Calculated results with some random noise added

m-HfO2, Y-on-Hf substitution in the first coordination shell of interstitial H | approximate HSE06 | ε(0/-2) above the valence band maximum 4.14 eV